# Machine-learning estimates for known or invented materials

ML-r2SCAN run on monoclinic Ge₂TeSe (space group P2₁/m), (010) surface plane finished: ionization energy = 4.64 eV
ML-r2SCAN run on hexagonal Al₃PtGaO₇ (space group P6₃), evaluated at temperature T = 300 K finished: lattice thermal conductivity κ_pure of isotopically pure material = 12.8 W/(m·K)
ML-r2SCAN with hybrid band edges run on As₀.₅Si₀.₅O₁.₀₇N₀.₄₆/MoS₂ monolayer (remark: a learned potential made the glass; this method failed a lab check) finished: ΔE_c (insulator relative to the semiconductor) = 1.94 eV
ML-r2SCAN+rVV10 run on amorphous B₂O₃-SiO₂-Al₂O₃ (molar ratio 50.4:34.7:14.9) (remark: a learned potential made the glass) finished: mass per unit volume = 2.05 g/cm3